Estimated by a model fitted to DFT

monoclinic ZrO2, +2 state of the interstitial Co atom | ML-r2SCAN | diffusion barrier: 3.14 eV